At the ML-DD-RSH-CAM with spin-orbit coupling level, ZnNi4O5 [C2/m] shows an estimated energy gap of 4.94 eV.